rhombohedral magnesium zirconium indium nitride (MgZr3In2N2) in R3; ML-r²SCAN; reflectance (650 nm): 53.3 %
tetragonal scandium cobalt arsenide (Sc5CoAs4) in P4/mmm; ML-r²SCAN; cohesive energy: 4.88 eV/atom
monoclinic V-Ag-Ru-Rh compound V6Ag3Ru4Rh2 in Cm; ML-r²SCAN; density: 9.6 g/cm³
orthorhombic Sc-Co-Al compound ScCo6Al5 in Cmmm; ML-r²SCAN; elastic constant (C12): 49 GPa
monoclinic terbium bismuth selenide (TbBi3Se6) in P2_1/m, at T = 300 K; ML-r²SCAN+rVV10; frequency below which heat is carried (90%): 82 cm-1
Pmmn TaNi3(001) on Cmce Ba5Sb4(201), fit 3; ML-r²SCAN+rVV10 with HSE06 band edges (remark: this method failed a lab check); hole barrier: 0.38 eV
tetragonal VIn2NiAs2O9 in I-4m2; ML-r²SCAN+U; vibrational free energy (100 K): 64.0 meV/atom
tetragonal manganese palladium arsenide (MnPd6As) in P4/mmm; ML-r²SCAN; plasmonic quality −ε1/ε2 at 633 nm: 0.07